Predictions of a model fitted to DFT for possibly hypothetical materials (not calculations):

Calculations on Ba₂KO₉Ta₂V (P3̄m1) with ML-DFT-r2SCAN yield a valence-band hole effective mass of 5.2 m_e.
With ML-DFT-r2SCAN, we obtain for K2HgPu3O12 (C2/m) a valence-band hole effective mass of 6.6 m_e.
Calculations on Sr3LiLa2IO10 (Pnma) with ML-r2SCAN+rVV10, averaged at 300 K yield an average hole effective mass of 3.3 m_e.
Calculations on ordered Cs₀.₈Rb₁.₂LiAs (P1̄) with ML-r2SCAN+rVV10 yield a valence-band hole effective mass of 4.7 m_e.